cubic OsSr₆O₈ (No. 225) by ML-r²SCAN -> estimated V(dE_g/dV) 1.0 eV
tetragonal HfLa₂N₂S₂ (No. 142) by ML-r²SCAN -> estimated V(dE_g/dV) 2.2 eV
tetragonal PtBa₄S₃ (No. 139) by ML-r²SCAN -> estimated V(dE_g/dV) 0.9 eV
monoclinic Mg₇MnO₁₄As₂ (No. 11) by ML-r²SCAN+U -> estimated V(dE_g/dV) -1.4 eV